Estimates for ideal, clean interfaces

I-42d CuInSe2(103) on R-3m Ba3As2O8(01-15) | estimated r2SCAN+rVV10 | interface separation energy 0.98 J m-2
KLaS$_2$(0001) covered by TiC(100) | estimated r2SCAN+rVV10 (remark: this method failed a lab check: work of separation) | interface separation energy 0.31 J m-2
P63/mmc Nd(0001) on Pm-3m NbIr3(111) | estimated r2SCAN+rVV10 | interface separation energy 3.78 J m-2
TeO$_3$(01$\bar{1}$2) covered by AlGaN$_2$(010) [wurtzite (10-10)] | estimated r2SCAN+rVV10 | interface separation energy 1.83 J m-2